Neural-network predictions for known or invented materials:

| compound | symmetry | theory | estimated energy band gap [eV] |
|---|---|---|---|
| AgInSi2O6 | C2/c | ML-hybrid DFT (HSE06) | 3.57 |
| NbK$_2$O$_3$Br | Cmcm, No. 63 | ML-GW (G0W0 from r2SCAN) | 4.47 |